## Ba3Al2As4(11-1) surface in C2/c, #15
ML-DFT (r2SCAN) results
γ_surf: 0.53 J/m^2

## LiW7Te16 in Cm, (001) surface
ML-r2SCAN+rVV10 results
γ_surf: 0.17 J/m^2

## CaGa2Te2Se2(113) surface in Cccm, #66
ML-r2SCAN+rVV10 results
γ_surf: 0.37 J/m^2

## Sc2TiN2 in C2/m, (001) surface
ML-DFT (r2SCAN) results
γ_surf: 1.94 J/m^2

## K2RuOF4 in Pbam, (010) surface
ML-DFT (r2SCAN) results
γ_surf: 0.28 J/m^2

## BaCa3O4(310) surface in Pm-3m, #221
ML-DFT (r2SCAN) results
γ_surf: 0.56 J/m^2

## TlGe2P4(110) surface in I-42m, #121
ML-DFT (r2SCAN) results
γ_surf: 0.33 J/m^2

## Ga3MoO4(010) surface in Pmn2_1, #31
ML-DFT (r2SCAN) results
γ_surf: 0.35 J/m^2

## NbPd4Mg3 in P21, (12-2) surface
ML-DFT (r2SCAN) results
γ_surf: 1.39 J/m^2

## TlReO4(010) surface in P2_1/c, #14
ML-DFT (r2SCAN) results
γ_surf: 0.14 J/m^2

## Zn2Al(100) surface in Fm-3m, #225
ML-DFT-PBEsol results
γ_surf: 0.97 J/m^2

## CsKLiTlSb2I(101) surface in Pbcm, #57
ML-DFT-PBEsol results
γ_surf: 0.23 J/m^2

## Ge2S3(010) surface in P-1, #2
ML-DFT (r2SCAN) results
γ_surf: 0.08 J/m^2

## Mg2PdCu3(01-15) surface in R-3m, #166
ML-DFT (r2SCAN) results
γ_surf: 1.43 J/m^2

## ScB3O6(10-10) surface in P6_3/mmc, #194
ML-r2SCAN+U results
γ_surf: 0.53 J/m^2

## K2TeS(11-20) surface in P31m, #157
ML-DFT (r2SCAN) results
γ_surf: 0.22 J/m^2

## Na5Li3Ti8O8(AsO4)8(110) surface in P1, #1
ML-DFT (r2SCAN) results
γ_surf: 0.70 J/m^2

## CaRh2Ge in P63/mmc, (10-11) surface
ML-DFT (r2SCAN) results
γ_surf: 1.34 J/m^2

## scheelite-type KIO4(121) surface
ML-DFT (r2SCAN) results
γ_surf: 0.26 J/m^2

## MoAlSi(201) surface in Pnma, #62
ML-DFT (r2SCAN) results
γ_surf: 1.95 J/m^2

## TiVNb(001) surface in Imma, #74
ML-DFT (r2SCAN) results
γ_surf: 2.18 J/m^2

## Ca3La4O9 in Cc, (10-1) surface
ML-DFT (r2SCAN) results
γ_surf: 0.99 J/m^2

## Ag2BeSnTe4(102) surface in I-4, #82
ML-DFT (r2SCAN) results
γ_surf: 0.34 J/m^2

## Mg2RhAl(100) surface in Cmcm, #63
ML-DFT (r2SCAN) results
γ_surf: 1.14 J/m^2